Q: What does ML-r2SCAN+rVV10 give for Ba3Ta12Re5Sn2B9 (space group P3m1)?
A: The magnetic moment is 0.000 μ_B/atom.